Estimates from a network trained on simulations for known or invented materials (not calculations):

We ran ML-r2SCAN+U on the (1$\bar{1}$0) facet of Li$_{8}$Mn$_{2}$Pa$_{2}$O$_{11}$ (lithium manganese protactinium oxide) [P1, No. 1] and found that its IP is 3.6 eV.

We ran ML-r2SCAN+rVV10 on the (001) facet of Na$_{2}$LiP$_{3}$O$_{9}$·4H$_{2}$O [P$\bar{1}$, No. 2] and found that its IP is 7.3 eV.

When the (001) surface of Ag2ZnI4 [P2/m] is calculated with ML-r2SCAN+rVV10, the IP is 6.1 eV.

We ran ML-DFT (r2SCAN) on the (110) facet of rubidium azide [P4/mmm, No. 123] and found that its IP is 4.5 eV.

When the (10$\bar{1}$4) facet of SeCO$_{3}$ [R$\bar{3}$c, No. 167] is calculated with ML-r2SCAN+U, the IP is 6.6 eV.

When the (11-3) surface of Ce2NiPtO6 [P21/c] is calculated with ML-DFT (r2SCAN), the IP is 5.2 eV.

When the (11$\bar{2}$0) facet of Ta$_{2}$V$_{4}$O$_{9}$ (tantalum vanadium oxide) [R$\bar{3}$c, No. 167] is calculated with ML-r2SCAN+U+rVV10, the IP is 4.2 eV.

When the (101) facet of Cd$_{2}$SnS$_{4}$ (cadmium tin sulfide) [I$\bar{4}$2m, No. 121] is calculated with ML-DFT (r2SCAN), the IP is 6.6 eV.

We ran ML-r2SCAN+rVV10 on the (0001) facet of strontium perrhenate [P$\bar{3}$m1, No. 164] and found that its IP is 9.0 eV.

We ran ML-r2SCAN+rVV10 on the (0001) surface of RbDyS2 [R-3m] (remark: 4f levels left out) and found that its IP is 1.8 eV.

When the (10$\bar{1}$4) facet of BaMgSe$_{2}$ (barium magnesium selenide) [R$\bar{3}$m, No. 166] is calculated with ML-r2SCAN+rVV10, the IP is 4.5 eV.

We ran ML-r2SCAN+U on the (100) facet of SrFeF$_{4}$ (strontium iron fluoride) [I4/mcm, No. 140] and found that its IP is 5.3 eV.